Neural-network predictions for materials that may not exist (not simulated directly).

SrIr2Ga3 (Cmcm) / ML-HSE06 / estimated band gap 0.00 eV
SrFeCr2O8 (C2/m, No. 12) / ML-HSE06 / estimated band gap 0.96 eV
Rb6ScS4 (R-3) / ML-HSE06 / estimated band gap 0.00 eV
K2Li6ThBeCd4Te11 (P-1, No. 2) / ML-HSE06 / estimated band gap 2.33 eV